Surrogate-model predictions

compound & space group & case & functional & migration barrier [eV] \\
\hline
ZnSe & - & interstitial Mo diffusion, triply positive & ML-estimated DFT-HSE06 & 1.49 \\
SiC & P63mc & P migration by the interstitial mechanism, 4H, charge +1 & ML-predicted DFT-HSE06 & 1.62 \\
GaN & P63mc & Ru migration by the interstitial mechanism, wurtzite, charge 0 & ML-DFT-r2SCAN & 1.36 \\
Al2O3 & R-3c, No. 167 & interstitial Y diffusion, corundum, singly positive & ML-DFT-r2SCAN & 2.51 \\
ZrO2 & P42/nmc & Hf migration by the vacancy mechanism, tetragonal, on Zr's site, paired with a vacancy of Zr, charge -4 & estimated DFT-r2SCAN & 3.36 \\
ZnO & - & interstitial Br diffusion, triply positive & estimated DFT-HSE06 & 1.03 \\
AlN & P63mc & Sr migration by the interstitial mechanism, wurtzite, charge +2 & surrogate DFT-r2SCAN & 1.18 \\
AlAs & - & interstitial Mo diffusion, net charge +4 & estimated DFT-HSE06 & 1.91 \\
Si2N2O & Cmc21, No. 36 & vacancy-mediated C diffusion on the N sublattice, orthorhombic, net charge 0 & surrogate DFT-r2SCAN & 4.46 \\
Si & - & vacancy-mediated Mn diffusion on the Si sublattice, singly negative & estimated DFT-HSE06 & 1.48 \\
C & Fd-3m & Ba migration by the vacancy mechanism, diamond-cubic, on C's site, paired with a vacancy of C, charge -2 & ML-DFT-HSE06 & 9 \\
HfO2 & P21/c & B migration by the vacancy mechanism, monoclinic, on Hf's site, paired with a vacancy of Hf, charge -5 & estimated DFT-r2SCAN & 2.35 \\
BeO & P63mc & Re migration by the interstitial mechanism, wurtzite, charge +2 & ML-estimated DFT-r2SCAN & 2.35 \\
BN & F-43m, No. 216 & vacancy-mediated Na diffusion on the B sublattice, zinc-blende, net charge -5 & ML-predicted DFT-r2SCAN & 3.43 \\
TiO2 & P42/mnm, No. 136 & vacancy-mediated F diffusion on the O sublattice, rutile, triply positive & surrogate DFT-r2SCAN & 1.1 \\
GeO2 & P3121, No. 152 & interstitial B diffusion, α-quartz, singly positive & estimated DFT-r2SCAN & 1.57 \\
WSe2 & P63/mmc & Au migration by the interstitial mechanism, bulk 2H, charge +1 & surrogate DFT-r2SCAN & 0.78 \\
GaSb & F-43m & Hf migration by the interstitial mechanism, zinc-blende, charge +1 & estimated DFT-r2SCAN & 1.74 \\
GaP & - & vacancy-mediated C diffusion on the P sublattice, doubly positive & estimated DFT-HSE06 & 2.47 \\
CdTe & - & vacancy-mediated W diffusion on the Cd sublattice, doubly positive & ML-DFT-r2SCAN & 1.82 \\
Ga2O3 & C2/m, No. 12 & interstitial Au diffusion, β-phase, singly negative & ML-estimated DFT-HSE06 & 0.77 \\
Ta & Im-3m, No. 229 & vacancy-mediated Ca diffusion on the Ta sublattice, bcc & estimated DFT-r2SCAN & 1.08 \\
SnO2 & P42/mnm, No. 136 & interstitial Cr diffusion, rutile, singly positive & ML-estimated DFT-r2SCAN & 0.48 \\
GaAs & - & vacancy-mediated Cu diffusion on the Ga sublattice, net charge -5 & ML-estimated DFT-r2SCAN & 1.87 \\
Y3Al5O12 & Ia-3d, No. 230 & interstitial Cr diffusion, garnet, singly positive & ML-DFT-r2SCAN & 0.64 \\
ZnTe & - & interstitial In diffusion, singly positive & ML-DFT-r2SCAN & 0.95 \\
ZnS & F-43m, No. 216 & interstitial W diffusion, zinc-blende, net charge 0 & ML-DFT-r2SCAN & 1.18 \\
YOF & R-3m, No. 166 & interstitial Ti diffusion, rhombohedral, net charge +4 & estimated DFT-r2SCAN & 2.18 \\
CoSi2 & Fm-3m, No. 225 & vacancy-mediated B diffusion on the Co sublattice, fluorite-type & estimated DFT-r2SCAN & 2.76 \\
Ge & - & vacancy-mediated Cd diffusion on the Ge sublattice, doubly positive & ML-estimated DFT-r2SCAN & 1.02 \\
CaF2 & Fm-3m, No. 225 & interstitial Au diffusion, fluorite-type, triply positive & estimated DFT-r2SCAN & 2.2 \\
SiO2 & P3221 & N migration by the interstitial mechanism, α-quartz, charge +1 & surrogate DFT-r2SCAN & 1.47 \\